crystal	theory	remark	result
amorphous Si48Mg33Al16Y3 oxide	ML-r²SCAN	a learned potential made the glass	formation energy per atom (ΔEf) -2.99 eV/atom
monoclinic Nb2O5 (100) with a monoclinic Ni3Sn4 (100) overlayer	ML-r2SCAN+rVV10 with HSE06 band edges	this method failed a lab check	n-type Schottky barrier height 0.33 eV